This document contains no calculations or measurements, only machine-learned estimates of what each named method would give. Some random noise has been added.

Method: surrogate HSE06; property: association energy for neutral pair from neutral constituents (energy released on pairing); structure: interstitial Co next to interstitial Mn in diamond-cubic Ge (Fd-3m); value: about 1.8 eV.
For the E_bind for neutral pair from neutral constituents (positive if bound) for interstitial B next to interstitial Hf in zinc-blende SiGe (F-43m, an ordered alloy), the surrogate HSE06 value is 2.2 eV.
With surrogate HSE06, the interstitial trapping energy for the defect in diamond cubic Si (Fd-3m) made by adding an interstitial Ti atom to a single CV defect (remark: all defects neutral) is 4.1 eV.
Note on the Nb_Ge-H_i associate in zinc-blende SiGe (long-range-ordered alloy): binding energy (positive if they attract) (between neutral defects) with surrogate HSE06 is 2.0 eV.
Density functional theory with surrogate HSE06 puts the total binding energy (energy released on assembling the neutral cluster from isolated neutral defects) for a vacant site bordered by one P and one Ga in substitutional positions in silicon-I at 3.11 eV.
In surrogate HSE06, the binding energy (positive if they attract) (between neutral defects) associated with a Nb–H defect pair (NbSi–HSi) in zinc blende Si0.5Ge0.5 (alloy in an ordered configuration) is 2.55 eV.
Question: For the Sc_Si-Liᵢ associate in zinc-blende Si₀.₅Ge₀.₅ (alloy in an ordered configuration), what is the binding energy (positive if they attract) (between neutral defects) in surrogate HSE06? Answer: 1.3 eV.
Property: pair binding energy (isolated defects minus complex) for neutral pair from neutral constituents; system: a complex of a substitutional O impurity and Hf in an interstitial position in α-germanium; surrogate HSE06 value: 3.2 eV.
The surrogate HSE06 prediction for the binding energy of the added interstitial of interstitial Ru added to a dopant-vacancy complex of composition Zn4V in Si (remark: all defects neutral) is about 2.5 eV.
Note on the (V<sub>Si</sub> + Ru<sub>Ge</sub>) complex in zinc-blende SiGe (an ordered alloy): binding energy (positive = bound) for neutral defects with surrogate HSE06 is about 2.0 eV.
Based on surrogate HSE06, the pair binding energy for neutral defects (> 0 is attractive) for a defect pair of the aluminum interstitial and the lithium interstitial in α-Ge is estimated at 1.06 eV.
The table lists the surrogate HSE06 binding energy (positive if they attract) (between neutral defects) for the Sc(Si)–B(i) complex in silicon as 4.08 eV.
